These calculated values have been blurred a little, so none is exact

{"formula": "monoclinic HfO2", "sg": "P21/c", "case": "S on O's site next to Ta on Hf's site", "xc": "approximate HSE06", "remark": "S_O–Ta_Hf(+5) may not be converged; the host may rearrange around S_O–Ta_Hf(+5); a level of S_O–Ta_Hf may be missing", "transition level ε(3+/5+) measured from the VBM [eV]": 1.39}